Machine-learning estimates.

## Sb₂O₃ (C2/m, #12)
ML-r2SCAN+rVV10 and r2SCAN results
electron Frohlich coupling: 2.23

## Al₂AsP (Pmc2₁, #26)
ML-DFT (r2SCAN) results
electron Frohlich coupling: 0.274

## NaInSe2 (I-42d)
ML-r2SCAN+rVV10 and r2SCAN results
electron Frohlich coupling: 0.82

## Na2MgSi3O8 (P21)
ML-DFT (r2SCAN) results
electron Frohlich coupling: 2.95

## Al₄TiO₈ (C2/m, #12)
ML-DFT (r2SCAN) results
electron Frohlich coupling: 5.9

## Lu₂CdO₄ (Pnma, #62)
ML-DFT (r2SCAN) results
electron Frohlich coupling: 1.97

## La2O2(ZrO3) (Aem2)
ML-r2SCAN+rVV10 and r2SCAN results
electron Frohlich coupling: 2.75

## Ba₉HfW₅O₂₆ (I4̄m2, #119)
ML-DFT (r2SCAN) results
electron Frohlich coupling: 4.4

## KZn₂(GaO₃)Cl₂ (R32, #155)
ML-DFT (r2SCAN) results
electron Frohlich coupling: 2.75

## LiAlTeSe (I2₁2₁2₁, #24)
ML-DFT (r2SCAN) results
electron Frohlich coupling: 0.72

## BiRhI6 (P-1)
ML-DFT (r2SCAN) results
electron Frohlich coupling: 1.66

## CsLiCrO₄ (P2₁/c, #14)
ML-DFT (r2SCAN) results
electron Frohlich coupling: 15.5

## Ba₂Zn₂Cd₂S₅ (C2/m, #12)
ML-DFT (r2SCAN) results
electron Frohlich coupling: 1.48

## BaLaAuS₃ (Cc, #9)
ML-DFT (r2SCAN) results
electron Frohlich coupling: 2.00

## AcNbO₄ (P2/c, #13)
ML-DFT (r2SCAN) results
electron Frohlich coupling: 3.66

## Mg₉Cd₃Ge₆Sb₄As₁₂ (P1, #1)
ML-r2SCAN+rVV10 and r2SCAN results
electron Frohlich coupling: 0.137

## Ca(OH)₂ (Pnma, #62)
ML-DFT (r2SCAN) results
electron Frohlich coupling: 2.75

## CsScP2Se6 (P312)
ML-DFT (r2SCAN) results
electron Frohlich coupling: 2.89

## RaSnTeO6 (Cc)
ML-DFT (r2SCAN) results
electron Frohlich coupling: 2.34

## Ag₂InBTe₄ (I4̄, #82)
ML-DFT (r2SCAN) results
electron Frohlich coupling: 0.149

## TaOBr₂ (Pmmn, #59)
ML-DFT (r2SCAN) results
electron Frohlich coupling: 2.26

## Ca₄In₆O₁₃ (I4̄3m, #217)
ML-DFT (r2SCAN) results
electron Frohlich coupling: 1.70

## CsAu(IO₃)₄ (C2, #5)
ML-DFT (r2SCAN) results
electron Frohlich coupling: 8.0

## Ba₃Zn₃WO₆(CrO₄)₂ (P321, #150)
ML-DFT (r2SCAN) results
electron Frohlich coupling: 8.1

## KCrHfS₄ (P2/m, #10)
ML-DFT (r2SCAN) results
electron Frohlich coupling: 2.37

## RbBeCl₃ (P4/mbm, #127)
ML-DFT (r2SCAN) results
electron Frohlich coupling: 3.46

## NpB6O12 (R-3)
ML-DFT (r2SCAN) results
electron Frohlich coupling: 9.5

## Ca₃CdS₄ (P4̄3m, #215)
ML-DFT (r2SCAN) results
electron Frohlich coupling: 1.32

## NaLiAl₂Te₄ (I4̄2m, #121)
ML-r2SCAN+rVV10 and r2SCAN results
electron Frohlich coupling: 0.60

## K3Sc2CrSe6 (C2/m)
ML-r2SCAN+rVV10 and r2SCAN results
electron Frohlich coupling: 2.30

## Tl₂Hf(PO₄)₂ (P3̄, #147)
ML-DFT (r2SCAN) results
electron Frohlich coupling: 4.8

## In₂O₂(CO₃) (Cmcm, #63)
ML-DFT (r2SCAN) results
electron Frohlich coupling: 1.86